Estimated by a model fitted to DFT

estimated r²SCAN+rVV10 run on I-42d AgAlS2(101) on P-4m2 AlGaAs2(001) [zincblende (100)] finished: work of separation = 0.92 J/m²
estimated r²SCAN+rVV10 run on P21/c Ba2Bi2O5(10-1) on Fm-3m LiI(111) finished: work of separation = 0.78 J/m²
estimated r²SCAN+rVV10 run on Ca(111) on Zr-ended Zr2SnC(0001) (211 MAX structure) (remark: this method has passed no lab check, and failed one on pairs that react) finished: work of separation = 2.02 J/m²
estimated r²SCAN+rVV10 run on NdS(100)/TaS2(0001) interface finished: work of separation = 1.63 J/m²
estimated r²SCAN+rVV10 run on Cmcm CaAg(010) on P6/mmm NdGa2(10-11) finished: work of separation = 1.55 J/m²
estimated r²SCAN+rVV10 run on Im-3m Mo(100) on Fm-3m YH2(111) finished: work of separation = 2.82 J/m²
estimated r²SCAN+rVV10 run on CuCrO2(1-102)/BaF2(110) interface finished: work of separation = 0.83 J/m²
estimated r²SCAN+rVV10 run on Hf3AlN(021)/TaS3(10-2) interface finished: work of separation = 2.74 J/m²
estimated r²SCAN+rVV10 run on Ti3AlN(110)/NiAl(110) interface finished: work of separation = 3.89 J/m²
estimated r²SCAN+rVV10 run on PrOI(001)/Cu2CdSnS4(001) interface finished: work of separation = 0.3 J/m²
estimated r²SCAN+rVV10 run on LuRh2(110)/Ta2N(10-10) interface finished: work of separation = 4.12 J/m²
estimated r²SCAN+rVV10 run on Pm-3m SrTl(110) on Pm-3m BaMoO3(110) finished: work of separation = 1.76 J/m²
estimated r²SCAN+rVV10 run on Ni3C(01-12)/Rb2P3(001) interface (remark: this method failed a lab check: work of separation) finished: work of separation = 0.63 J/m²
estimated r²SCAN+rVV10 run on Ti3AlN(111)/TbHg(110) interface finished: work of separation = 2.92 J/m²
estimated r²SCAN+rVV10 run on Ta4AlC3(0001)/MgGeP2(110) interface (remark: this method failed a lab check: work of separation) finished: work of separation = 3.18 J/m²
estimated r²SCAN+rVV10 run on CaIn2P2(0001)/wurtzite CuI(10-10) interface finished: work of separation = 0.81 J/m²
estimated r²SCAN+rVV10 run on Fd-3m YRh2(111) on P63/mmc Re(0001) finished: work of separation = 3.89 J/m²
estimated r²SCAN+rVV10 run on W2B(211)/HgPo(110) interface finished: work of separation = 2.33 J/m²
estimated r²SCAN+rVV10 run on MoP(10-11)/Cu3Sn(001) interface finished: work of separation = 2.57 J/m²
estimated r²SCAN+rVV10 run on rhombohedral MoS2(0001)/Zn2SnO4(010) [spinel (110)] interface finished: work of separation = 0.49 J/m²
estimated r²SCAN+rVV10 run on Pm-3m KHgF3(110) on P42/mnm GeO2(110) finished: work of separation = 1.62 J/m²
estimated r²SCAN+rVV10 run on Mg(10-11)/HfS2(0001) interface (remark: this method failed a lab check: work of separation) finished: work of separation = 0.83 J/m²
estimated r²SCAN+rVV10 run on Li2S(110)/MgMoN2(10-12) interface finished: work of separation = 1 J/m²
estimated r²SCAN+rVV10 run on TaSi2(0001)/K2MgH4(001) interface (remark: this method failed a lab check: work of separation) finished: work of separation = 1.03 J/m²